Estimates for ideal, clean interfaces

{"formula": "Mg(101̄0)/B₆P(011̄2) junction", "xc": "ML-predicted r2SCAN+rVV10", "remark": "this method failed a lab check: work of separation", "work of separation [J/m2]": 2.5}
{"formula": "InSb(100)/SrMg₂Bi₂(101̄1) junction", "xc": "ML-predicted r2SCAN+rVV10", "work of separation [J/m2]": 0.6}
{"formula": "HgF₂(111)/BiO₂(111) junction", "xc": "ML-predicted r2SCAN+rVV10", "work of separation [J/m2]": 1.3}
{"formula": "TiN(100)/Th(110) junction", "xc": "ML-predicted r2SCAN+rVV10", "work of separation [J/m2]": 1.7}